Predictions of a model fitted to DFT for known or invented materials (not first-principles results).

Crystal & Space group & System & Functional & Remark & Result \\
\hline
potassium sodium cobalt fluoride K2NaCoF6 & Immm & - & ML-HSE06 & - & predicted band gap 4.1 eV \\
AlZn3P6N13 & I-4 & - & ML-r2SCAN & - & static permittivity 9 \\
strontium aluminate & R3m & - & ML-HSEsol & - & predicted band gap 5.4 eV \\
lanthanum niobium gallium nitride La2Nb2Ga2N & I4/mmm & - & ML-r2SCAN & - & plasma frequency 2.9 eV \\
Ta3Au on top of ZnO (0001) & - & - & ML-r2SCAN with HSE06 band edges & this method failed a lab check & electron barrier -0.8 eV \\
K (110) on a LiGaO2 (100) (β-NaFeO2 type) substrate & - & - & ML-r2SCAN+rVV10 & this method failed a lab check & work of separation 1.1 J/m² \\
BaMn7Co7Si4Pt18 & P63/mmc & - & ML-r2SCAN & - & bulk modulus 182 GPa \\
a-SiZrBBiOx (Si:Zr:B:Bi = 49:19:16:16) & - & - & ML-r2SCAN+rVV10 & a learned potential made the glass & formation energy -2.8 eV/atom \\
Y2FeO3(O2)2 & P212121 & - & ML-r2SCAN+rVV10 & - & predicted band gap 1.0 eV \\
KHgSbBr6 & P312 & - & ML-r2SCAN+rVV10 & - & hole mass 5 m_e \\
Al2Mg7NiTe9 & R3m & - & ML-r2SCAN+rVV10 & - & bulk modulus 43 GPa \\
KBaSiO3(OH) & P21 & temperature: 300 & ML-r2SCAN & - & mean lattice thermal conductivity with one isotope of each element at 300 K by the Boltzmann equation in r2SCAN 1.2 W/(m K) \\
sodium silver chromium oxide NaAgCrO4 & I-4 & (100) surface & ML-r2SCAN & - & ionization potential 6.7 eV \\
InAl2Sb3 & Cc & Te on Sb's site & ML-r2SCAN+rVV10 with HSE06 band edges & further charges may be stable & transition level above valence band (0/-1) 1.4 eV \\
calcium scandium thallium fluoride Ca2ScTlF8 & Cm & - & ML-r2SCAN & - & energy of formation -3.8 eV per atom \\
Ag3Gd(AsO4)2 & C2/m & - & ML-r2SCAN & - & bulk modulus 87 GPa \\
titanium iridium zinc boride Ti2Ir5ZnB2 & P4/mbm & - & ML-r2SCAN & - & energy of formation -0.7 eV per atom \\
strontium pyroniobate & C2/m & - & ML-r2SCAN & without LO-TO splitting & top optical phonon 885 cm⁻¹ \\
cubic ScPtSb (110) covered by cubic TiN (100) & - & - & ML-r2SCAN+rVV10 & this method failed a lab check & work of separation 1.3 J/m² \\
Sc2PSe & P63/mmc & - & ML-r2SCAN & - & plasma frequency 3.6 eV \\
SrZnO2 & R-3m & - & ML-r2SCAN & - & static permittivity 8 \\
Hf11Mg9Ag4 intermetallic & Cmmm & - & ML-r2SCAN & - & predicted band gap 0.0 eV \\
Sr6Ga2Mo8W2O35 & I4mm & - & ML-r2SCAN+U & - & predicted band gap 1.4 eV \\
hafnium monoboride & Cmcm & (041) surface & ML-PBEsol & - & work function 4.0 eV \\